Estimates for ideal, clean interfaces

formula & theory & remark & work of separation [J/m²] \\
\hline
tetragonal Ta$_2$Ni(110) on top of MAX-phase Ti$_2$AlN(0001) & estimated r2SCAN+rVV10 & - & 5 \\
hexagonal Ti(0001) on top of orthorhombic GeF$_2$(100) & estimated r2SCAN+rVV10 & this method failed a lab check: work of separation & 2.8 \\
Fm-3m Fe3Si(100) on Fm-3m Na2O(110) & estimated r2SCAN+rVV10 & this method failed a lab check: work of separation & 1.9 \\
orthorhombic LaRh(010) on top of hexagonal NbN(10$\bar{1}$2) & estimated r2SCAN+rVV10 & - & 3.6 \\
hexagonal LaGa$_2$(0001) on top of cubic ZrRu(100) & estimated r2SCAN+rVV10 & - & 3.8 \\
tetragonal Ba$_4$Sb$_2$O(001) on top of cubic SrO(100) & estimated r2SCAN+rVV10 & - & 0.6 \\
WC-type MoP(10$\bar{1}$0) on top of rhombohedral GaF$_3$(01$\bar{1}$2) & estimated r2SCAN+rVV10 & this method failed a lab check: work of separation & 0.4 \\
R-3m PtTe(0001) on Pnma Pt2Ge3(001) & estimated r2SCAN+rVV10 & - & 0.9 \\